A fitted model's guesses for possibly hypothetical materials (not calculations).

ML-r²SCAN+rVV10 predicts that Fm-3m Xe(110) on P-3m1 Er2O2Se(0001) (remark: this method failed a lab check) has a work of separation of 0.16 J/m².